Surrogate-model predictions for known or invented materials (not first-principles results):

At the ML-HSE level, the (011) surface of CsTmMgTe3 (Cmcm) (from the bulk band edges) (remark: 4f levels left out) shows a valence band maximum below the vacuum level of 5.02 eV. According to an ML model of the study of adsorption in HSE06 (starting from r2SCAN+rVV10's structures), a (100) slab of SbAuTe (C2/m, No. 12) has an energy of chlorine adsorption with the Heyd–Scuseria–Ernzerhof (HSE06) functional of -0.12 eV.